| crystal | space group | method | electron effective mass [electron masses] |
|---|---|---|---|
| TiAl3Mo4O8 | P-1 | ML-r²SCAN+U | 1.63 |
| CdGa2S4 | I-42m | ML-r²SCAN+rVV10 | 0.227 |